Approximate values from a learned model.

When C incorporated on the N sublattice in Al1 Ga3 N4 (Cm) is calculated with ML-HSE06 (remark: further charges may be stable), the trap level E_t − E_v (-1/0) is 1.0 eV.